Properties predicted by machine learning (not simulated directly)

Compound & Space group & Method & Electron density of states mass [m_e] \\
\hline
monoclinic Cs$_{2}$FeP$_{3}$O$_{10}$ & P2$_{1}$/c & ML-r²SCAN+U & 26.6 \\
rhombohedral Rb$_{2}$GeTe$_{3}$O$_{12}$ & R-3m & ML-r2SCAN meta-GGA & 0.30 \\
tetragonal Li$_{2}$AcPO & I-42m & ML-r2SCAN meta-GGA & 0.46 \\
C12H10ClFNb2O2 & P-1 & ML-r²SCAN+rVV10 & 9.9 \\